Neither calculated nor measured, every value below is a machine-learned model's estimate of what the named method would find. Some random noise has been added.

The surrogate r2SCAN value of the segregation energy per atom (most stable interface position minus a position inside the semiconductor) for a single B atom replacing Ge at an interface site in the tin (white tin)/germanium(100) stack (remark: an idealized interface) is -0.47 eV.
For reference, the surrogate r2SCAN interfacial segregation energy for the a-Hf0.6Mg0.4O1.6/silicon(100) interface with Co at an interstitial site (remark: an idealized interface; a learned potential made the glass) is -0.1 eV.
The surrogate r2SCAN number for the interface segregation energy (lowest-energy interface site minus semiconductor bulk site) of substitutional Zn at the silicon(111) face beneath a layer of palladium monogermanide (MnP type) (remark: an idealized interface) is -1.9 eV.
Property: dopant segregation energy (best interface site relative to the semiconductor interior, negative if the interface is preferred); system: Ru at an interstitial site at the buried interface of Mo8P5 (relaxed from COD 1527600)-covered silicon(111) (remark: an idealized interface); surrogate r2SCAN value: -1.4 eV.
Surrogate r2SCAN predicts the segregation energy (minimum dopant energy over interface sites minus its energy within the semiconductor) for an extra Co atom between lattice sites located at the germanium(111)/pentaniobium trisilicide (relaxed from COD 1528784) boundary (remark: an idealized interface) to be about -2.3 eV.
For reference, the surrogate r2SCAN best-site segregation energy (interface minus semiconductor interior) for an interface between lanthanum monogermanide and silicon(100) containing an interstitial Ag atom (remark: an idealized interface) is -1.8 eV.
System: the bismuth/germanium(111) interface with the Ag_i defect (remark: an idealized interface); functional: surrogate r2SCAN; interface segregation energy (lowest-energy interface site minus semiconductor bulk site): -1.39 eV.
Method: surrogate r2SCAN; property: best-site segregation energy; structure: substitutional Zn at the plane of contact between titanium digermanide and silicon(111) (remark: an idealized interface); value: -2.01 eV.
